Estimates from a network trained on simulations for materials that may not exist (not first-principles results).

According to ML-r²SCAN, amorphous N82Zr18 (remark: a learned potential made the glass) has a density ρ of 4.48 g/cc.
At the ML-HSE06 level, a P_Si center in hexagonal Ta6Sr3Si4O26 (P-62m, #189) (remark: further charges may be stable) shows an acceptor ionization energy (0/−) of 4.77 eV.
According to ML-r²SCAN, rhombohedral GdPb2SbO6 (R-3, #148) has an electronic dielectric constant of 5.33.
According to ML-r²SCAN with HSE06's shift, melt-quenched amorphous Ta21.2Si5.1Hf3.6O70.2 (remark: a learned potential made the glass; this method failed a lab check) has an estimated optical band gap Eg from the Tauc plot of 4.83 eV.
According to ML-r²SCAN+rVV10, hexagonal La(0001) on Y3TaO7(110) (remark: this method failed a lab check) has a work of separation (WoS) of 1.63 J m-2.
According to ML-HSE06 with spin–orbit coupling, an AlAs1−xSbx (x = 0.6875)/AlxGa1−xSb (x = 0.8125) heterostructure, strained to GaSb (001) (remark: this method failed a lab check) has a barrier height for holes going from AlAs0.3125Sb0.6875 to Al0.8125Ga0.1875Sb of -0.20 eV.
According to ML-r²SCAN, Rb2Ru2Re4Ni11 (P-1) has an estimated Eg of 0.00 eV.
According to ML-r²SCAN+rVV10, Cr2AlC(10-10) on 4H SiC(11-20) (remark: this method failed a lab check) has a work of separation (WoS) of 2.09 J m-2.
At the ML-r²SCAN+rVV10 level, the (010) monoclinic SnTl2GeCl6 surface (Cm, #8) shows an ionization potential of 6.23 eV.
According to ML-r²SCAN, crystalline Ru3Zr on amorphous Al2O3 (remark: a learned potential made the glass) has an unrelaxed W_sep of 3.02 J m-2.
At the ML-r²SCAN level, tetragonal Ag2IrPt2 (I4/mmm, #139) shows a shear modulus of elasticity of 66 GPa.
At the ML-r²SCAN with hybrid band edges level, a Zn0.8Si0.2O0.87N0.22/4H-SiC stack (remark: a learned potential made the glass; this method failed a lab check) shows an electron injection barrier of -1.06 eV.
At the ML-HSE06 with spin–orbit coupling level, a Si1−xGex (x = 0.75)/Si0.71875Ge0.25Sn0.03125 heterostructure, strained to Si0.75Ge0.25 (001) (remark: this method failed a lab check) shows a barrier height for electrons going from Si0.25Ge0.75 to Si0.71875Ge0.25Sn0.03125 of -0.20 eV.
At the ML-HSE06 level, melt-quenched amorphous Si27.5Mg8.7O63.8 (remark: a learned potential made the glass) shows an estimated electronic band gap taking tail states into account of 5.60 eV.
According to ML-r²SCAN+rVV10 with HSE06 band edges, monolayer WSSe (S side down) on IrTe2 (remark: this method failed a lab check) has a ΦBn of 0.85 eV.
According to ML-HSE06, Na9Tl3NiCo7W6O32 (Cm) has an electronic dielectric constant of 4.06.